Neither calculated nor measured, every value below is a machine-learned model's estimate of what the named method would find. Some random noise has been added.

The ML-estimated r2SCAN segregation energy (minimum dopant energy over interface sites minus its energy within the semiconductor) for an extra Ta atom between lattice sites at the SiGe(001) face beneath a layer of Pd (remark: an idealized interface) is -2.0 eV.
What does ML-estimated r2SCAN give for the segregation energy (minimum dopant energy over interface sites minus its energy within the semiconductor) of a single N interstitial at the interface of CaGe (CrB type) on Ge(001) (remark: an idealized interface)? -3.03 eV.
In the ML-estimated r2SCAN description of the Sb_Si substitutional defect at the interface of Si(111) with an overlayer of V3Pt (relaxed from COD 1538794) (remark: an idealized interface), the interface segregation energy is -0.6 eV.
ML-estimated r2SCAN predicts the segregation energy (best interface site versus semiconductor bulk, negative values favour pile-up) for one Pd atom in an interstitial position at the interface that Si(110) forms with YB12 (remark: an idealized interface) to be -1.0 eV.
The predicted best-site segregation energy (interface minus semiconductor interior) for a-Dy0.9Si0.1O1.55 on SiGe(001) with substitutional Zn at the interface (remark: an idealized interface; a learned potential made the glass), using ML-estimated r2SCAN, is about 0.0 eV.
In the case of the NbGe2 (CrSi2 type)/Si(110) heterointerface hosting one Al atom in place of a host Si atom (remark: an idealized interface), the interface segregation energy (lowest-energy interface site minus semiconductor bulk site) from ML-estimated r2SCAN is about -1.2 eV.
Within ML-estimated r2SCAN, the interfacial segregation energy (energy at the preferred interface site, taking the semiconductor interior as zero) for the Zn/Si(110) heterointerface hosting P substituting for Si (remark: an idealized interface) comes to about -1.46 eV.
Q: What is the ML-estimated r2SCAN segregation energy for an interstitial Nb atom in the interfacial region of Sb (arsenic type)/Si(001) (remark: an idealized interface)? A: -0.56 eV.
The ML-estimated r2SCAN data give the segregation energy (minimum dopant energy over interface sites minus its energy within the semiconductor) for S occupying one Si site located at the Si(111)/ZrCu5 (relaxed from COD 1524372) boundary (remark: an idealized interface) as -1.6 eV.
The table lists the ML-estimated r2SCAN interface segregation energy (referenced to the dopant inside the semiconductor, negative if the best interface site attracts it) for PtSn4 (relaxed from COD 1522862) on Si(110) with the C interstitial at the interface (remark: an idealized interface) as -2.15 eV.
[ML-estimated r2SCAN] The interfacial segregation energy for HfGe on Si(110) with a single Co interstitial at the interface (remark: an idealized interface) is -2.8 eV.
For reference, the ML-estimated r2SCAN energy of segregation (dopant at the optimal interface site minus dopant in the semiconductor) for ErSi on Ge(001) with Mg on the Ge sublattice at the interface (remark: an idealized interface) is -1.8 eV.
For a single Mo interstitial at the interface of TiGe2 (C54) on Si(111) (remark: an idealized interface), the interface segregation energy expected from ML-estimated r2SCAN is -1.6 eV.
Turning to P on the Ge sublattice at the interface between Gd3Si5 and Ge(110) (remark: an idealized interface), the ML-estimated r2SCAN segregation energy (negative when the best interface site is more stable than a site inside the semiconductor) amounts to about -1.1 eV.
